## 6H-SiC(000-1) contacted by Ti2Ga
ML-r2SCAN with HSE06 band edges results
remark: this method failed a lab check
n-type Schottky barrier: 0.66 eV

## Si(100) contacted by TiOs, with Be segregated at the interface
ML-r2SCAN with HSE06 band edges results
remark: this method failed a lab check
n-type Schottky barrier: 0.40 eV

## Si(110) contacted by Mg3La
ML-r2SCAN with HSE06 band edges results
remark: this method failed a lab check
n-type Schottky barrier: 0.41 eV

## AlGaAs2(110) contacted by Sc3RuC4
ML-r2SCAN with HSE06 band edges results
remark: this method failed a lab check
n-type Schottky barrier: 0.66 eV

## GaP(100) contacted by Pd5B2
ML-r2SCAN with HSE06 band edges results
remark: this method failed a lab check
n-type Schottky barrier: 1.29 eV

## Si(100) contacted by CrSi
ML-r2SCAN with HSE06 band edges results
remark: this method failed a lab check
n-type Schottky barrier: 0.59 eV

## GaN(0001) contacted by Sc3Si5
ML-r2SCAN with HSE06 band edges results
remark: this method failed a lab check
n-type Schottky barrier: 0.73 eV

## ZnO(10-10) contacted by CaAl2
ML-r2SCAN with HSE06 band edges results
remark: this method failed a lab check
n-type Schottky barrier: -0.32 eV